# Machine-learning estimates (not calculations)

Calculations on GeMoO5 (Ima2) with ML-r2SCAN and HSE06 yield an electronic contribution to the dielectric constant of 3.91. Calculations on melt-quenched amorphous Te0.47Sb0.32Ga0.21 with ML-r2SCAN with HSE06's shift (remark: a learned potential made the glass; this method failed a lab check) yield an estimated optical band gap Eg from the Tauc plot of 0.68 eV. With ML-r2SCAN+rVV10, we obtain for the TaSe2/single-layer SnS2 contact an unrelaxed work of separation W_sep of 0.24 J m⁻². With ML-r2SCAN+rVV10, we obtain for K3I2ClO9 (Pbca) a hole effective mass mp* of 12.4 m_e. Calculations on InAs/Ga0.375In0.625As, coherently strained to (110)-oriented CdS0.125Se0.875 with ML-HSE06 + spin-orbit coupling (remark: this method failed a lab check) yield a conduction band discontinuity ΔEc (positive if higher in In0.625Ga0.375As) of -0.08 eV. Calculations on In5Co5Ta4 (I-4) with ML-r²SCAN yield a formation energy per atom of -0.02 eV per atom. With ML-r²SCAN, we obtain for ScMgPd2Si2 (P-3m1) a ħω_p of 5.49 eV. With ML-HSE06, we obtain for BaCO3 (Pnma) an electronic contribution to the dielectric constant of 2.62. Calculations on Nd4CuTe5O15Cl3 (C2/c) with ML-r2SCAN+rVV10 yield a shear modulus of 28.2 GPa. Calculations on a (10-10) slab of PdNiZnMg (P-3) with ML-r²SCAN yield an E_surf of 1.39 J m⁻². Calculations on Au3Sn3Ag4V2 (P2/c) with ML-r²SCAN yield an estimated energy gap of 0.00 eV. With ML-r²SCAN, we obtain for Y/Sr site exchange in Y10Sr3Ba2O20 (Pna2_1) (charge: 0) a close anti-site pair energy of 0.53 eV. Calculations on GdNbO4 (110) (C2/c) deposited on ZnF2 (110) (P4_2/mnm) with ML-r2SCAN+rVV10 with HSE06 band edges (remark: 4f levels left out) yield a valence band discontinuity ΔEv (positive if higher in GdNbO4) of 2.09 eV. Calculations on V4TiMnO12 (C2) with ML-HSE06 yield an estimated energy gap of 2.17 eV. Calculations on Al0.6875In0.3125Sb/Cd0.8125Hg0.1875Se, coherently strained to (001)-oriented GaSb with ML-HSE06 + spin-orbit coupling (remark: this method failed a lab check) yield a valence band discontinuity ΔEv (positive if higher in In0.3125Al0.6875Sb) of 1.14 eV. With ML-HSE06 + spin-orbit coupling, we obtain for Ga0.8125Al0.1875As/AlP0.875As0.125, coherently strained to (110)-oriented AlP (remark: this method failed a lab check) a valence band discontinuity ΔEv (positive if higher in Al0.1875Ga0.8125As) of 1.15 eV. Calculations on Al6Co2BeO12 (R-3m) with ML-r2SCAN+U+rVV10 yield a bulk modulus of 222 GPa. With ML-r2SCAN+rVV10, we obtain for an Au (110) (Fm-3m)/CaF2 (111) (Fm-3m) stack (remark: this method failed a lab check) a work of separation W_sep of 0.46 J m⁻². With ML-r²SCAN, we obtain for Re in Mo at 450 K a grain boundary segregation free energy of -0.35 eV. With ML-r²SCAN, we obtain for NbCr2 deposited on Si (001), with interfacial Pt an interfacial energy γ of 0.24 J m⁻². Calculations on a (100) slab of VTaZrO6 (P4_2nm) (from the bulk band edges) with ML-r2SCAN+U yield an E_vac − E_VBM of 6.37 eV. Calculations on amorphous Si91Nb9 oxynitride with 45% N with ML-r²SCAN (remark: a learned potential made the glass) yield an ε(0) of 7.08. With ML-r²SCAN, we obtain for an AuHf/HfSiO4 stack (remark: a learned potential made the glass; this method failed a lab check) an EWF of 3.99 eV. With ML-r2SCAN+rVV10, we obtain for melt-quenched amorphous Zr0.62Ga0.38O1.81 (remark: a learned potential made the glass) a tensile modulus of 130 GPa.